Throughout this document, values are a machine-learned model's estimates of what the named functional would produce, not calculations or measurements. Some random noise has been added.

Result for the Au(111)/rock salt-type KCl(001) interface with 1.2e15 atoms/cm² of B (remark: not checked against measurements), surrogate r2SCAN level, work of separation (relaxed, with the impurity staying on whichever surface gives the lower energy): 0.29 J/m².
The surrogate HSE06 number for the binding energy of an interstitial Cr atom and substitutional S on the O site side by side in La2O3 (remark: all defects neutral) is about 0.3 eV.
The surrogate HSE06 binding energy (drop in energy from two distant neutral defects to one neutral pair) for Be substituting for Si adjacent to interstitial Ni in SiGe, ordered as zinc blende (the real alloy is random) is about 1.47 eV.
The surrogate HSE06 functional places the neutral complex binding energy for an extra Al atom between lattice sites directly beside a single Mn interstitial in bixbyite In2O3 at -0.7 eV.
The predicted segregation energy for an interface between Er and Si(001) containing the Sb-on-Si substitution (remark: an idealized interface), using surrogate r2SCAN, is -1.8 eV.
We report the surrogate r2SCAN interface segregation energy (lowest-energy interface site minus semiconductor bulk site) for the Mg-on-Si substitution where amorphous Sc0.9Al0.1O1.5 meets Si(001) (remark: an idealized interface; a learned potential made the glass) as about -1.70 eV.
Our surrogate r2SCAN estimate of the film-substrate work of separation (including relaxation, with the impurity remaining on the surface where it is more stable) for the In(101)-on-TaSi2(11-21) (C40 structure) interface carrying C impurities at 6.9e14 cm⁻² (remark: not checked against measurements) is 1.2 J/m2.
